Formula & Space group & Theory & Phonon band centre [1/cm] \\
\hline
Ni$_2$VO$_3$(PO$_4$) & Cm & ML-r2SCAN+U & 441 \\